Estimates, from a fitted model

Typical value at room temperature, ML-estimated formation enthalpy of GdSb2: -0.76 eV/atom

Recall that the ML-estimated enthalpy of formation of KYCl4 [I41/a] is -2.53 eV/atom.